compound & symmetry & case & method & migration barrier [eV] \\
\hline
Sb$_{7}$Sc & P$\bar{4}$3m & vacancy-mediated Sb self-diffusion, path: the easiest & ML-r2SCAN on a learned potential's paths & 0.38 \\
calcium magnesium silicide (CaMgSi) & F$\bar{4}$3m & vacancy-mediated Ca self-diffusion, ion charge: 3, path: the easiest & ML-HSE06 on a learned potential's paths & 0.61 \\
Zn$_{4}$TeS$_{3}$ & P$\bar{4}$3m & interstitial Zn diffusion, ion charge: 2, path: the easiest & ML-r2SCAN on a learned potential's paths & 0.46 \\
La2Zr2O3 & C2/m & O migration by the vacancy mechanism, path: the easiest & ML-r2SCAN on a learned potential's paths & 1.91 \\
Sr$_{5}$Nb$_{4}$O$_{15}$ & P$\bar{3}$m1 & vacancy-mediated Sr self-diffusion, ion charge: 2, path: the easiest & ML-HSE06 on a learned potential's paths & 0.68 \\
ruthenium monosilicide (RuSi) & P2$_{1}$3 & interstitial Ru diffusion, path: the easiest & ML-r2SCAN on a learned potential's paths & 0.92 \\
Ra$_{2}$MgS$_{3}$ & Pnma & interstitial Mg diffusion, ion charge: 2, path: the easiest & ML-r2SCAN on a learned potential's paths & 0.75 \\
Y$_{3}$Nb$_{2}$Cr$_{5}$W$_{5}$O$_{30}$ & P2$_{1}$ & vacancy-mediated Y self-diffusion, ion charge: 3, path: the easiest & ML-HSE06 on a learned potential's paths & 3.32 \\
KMoSbO5 & P21/c & O migration by the vacancy mechanism, charge: -2, path: the easiest & ML-r2SCAN+rVV10 on a learned potential's paths & 0.61 \\
V$_{3}$Mg & Pm$\bar{3}$n & vacancy-mediated vanadium self-diffusion, path: the easiest & ML-r2SCAN on a learned potential's paths & 0.56 \\
YWSbO6 & P2/c & O migration by the vacancy mechanism, charge: -2, path: the easiest & ML-r2SCAN on a learned potential's paths & 0.84 \\
samarium orthoaluminate perovskite & - & vacancy-mediated Sm self-diffusion, ion charge: 3, path: the easiest & ML-HSE06 on a learned potential's paths & 4.36 \\